# Predictions of a model fitted to DFT for materials that may not exist (not first-principles results)

When Sr12Si3Ge12Pb (P3) is calculated with ML-r2SCAN, the energy of formation is -0.66 eV/atom.
When CaYCo (C2/m) is calculated with ML-r2SCAN, the energy of formation is 0.04 eV/atom.